Estimates, from a fitted model

# ML-estimated volume per atom [Å³]; ML-estimated melting point [K]; ML-estimated formation enthalpy [eV/at.]; ML-estimated thermal conductivity [W/(m K)]; ML-estimated highest Γ-point phonon frequency [cm⁻¹]
Li3SPO3 = 11.89, 1200, -2.3, 2.75, 1061
Cs3P4SbPbO14 = 17.82, 1100, -2.3, 0.92, 1146
ErGePd2 = 17.44, 1600, -0.9, 9.0, 207
Tb13Cs9S24 = 28.8, 1900, -2.2, 1.68, 290
Li2Cu5Si3.76Ge0.24O14 = 10.96, 1400, -2.1, 3.81, 1069
KRb4Hf2P5S19 = 26.7, 990, -1.1, 0.80, 597
K2MnN4F2O8 = 14.06, 600, -1.0, 1.28, 1413
Na0.25Ag0.75Nb3O8 [No. 59] = 12.15, 1500, -2.6, 2.00, 900
CrH3CNOF9 = 11.56, 400, -1.8, 1.12, 2576
CdIn2GeN4 = 14.21, 1600, -0.12, 19.7, 727
LiGd(IrO3)2 = 11.28, 1600, -1.9, 4.20, 700
Cs2Se = 44.1, 920, -1.3, 0.78, 102
BaMo2Te2O11 = 15.01, 1100, -1.9, 1.42, 955
Sc2CuO4 = 11.09, 1900, -3.0, 7.1, 674
NiPt0.92H0.08 = 12.63, 1600, -0.07, 72, 319
EuH4Se2NO8 = 11.83, 730, -1.3, 1.73, 2069